Estimated by a model fitted to DFT

{"compound": "3C-SiC", "system": "+2 state of Ti on Si moving with a neighbouring V_Si", "method": "estimated r2SCAN", "migration barrier [eV]": 5.8}